## ordered Mg0.25Cd0.75S (Pmn21, #31)
ML-r2SCAN+rVV10 and r2SCAN results
max. polar LO freq.: 368 cm^-1

## MgBeCd8Te5O5 (Pmn21)
ML-r2SCAN results
B/G ratio: 3.28

## amorphous Zn56W21In15Si8 oxide
ML-r2SCAN+rVV10 results
remark: a learned potential made the glass
avg. bond length: 1.957 angstrom

## Ni2VO3(SbO4) (Pm)
ML-r2SCAN+U results
phonon free energy Fph(298 K): 47 meV/atom

## Pt3Cu2Al (P-3m1, #164)
ML-r2SCAN results
single-crystal elastic constant C12: 169 GPa

## Ba4HfGe3B6Se21 (P21/m, #11)
ML-r2SCAN results
max. polar LO freq.: 653 cm^-1

## Ca3EuSi16 (Cmcm, #63)
ML-r2SCAN results
smallest principal value of unscreened ħω_p: 1.69 eV

## Hf3CoAl3Ge2 (P-62m, #189)
ML-r2SCAN results
vl: 5.13 km s⁻¹

## Ca3V2O8 (R-3m, #166)
ML-r2SCAN results
magnetization: 0.005 T

## CsTl2PaF8 (I-4m2, #119)
ML-r2SCAN shifted to the HSE06 gap results
ideal PCE at 0.5 μm absorber thickness (direct transitions only): 0.0 %

## Ni4Zn5 (I4/mmm)
ML-r2SCAN results
Debye temperature (ΘD): 386 K

## Y8Cr2Hg2BS8 (C2/m, #12)
ML-r2SCAN results
perceptual lightness L*: 64.8